Estimates for ideal, clean interfaces

| compound | method | remark | ideal work of separation [J m-2] |
|---|---|---|---|
| VTc(110) (Pm-3m) deposited on ScSe(100) (Fm-3m) | estimated r2SCAN+rVV10 | - | 2.13 |
| Na(100) (Im-3m) deposited on Ag2SeO4(001) (Fddd) | estimated r2SCAN+rVV10 | this method failed a lab check: work of separation | 1.35 |